According to ML-DFT-r2SCAN, amorphous Si80Sc13La7 oxynitride with 23% N (remark: a learned potential made the glass) has an energy of formation of -2.57 eV atom⁻¹. At the ML-r²SCAN+D3 level, As60Te29S11 glass (at.%) (remark: a learned potential made the glass) shows an energy of formation of 0.10 eV atom⁻¹.